Machine-learning estimates, not calculations

[ML-predicted r²SCAN+rVV10] N-terminated Ti₃AlN (111) (antiperovskite type)–V (110) interface (remark: this method has passed no lab check, and failed one on pairs that react): interfacial work of separation = 5.06 J/m²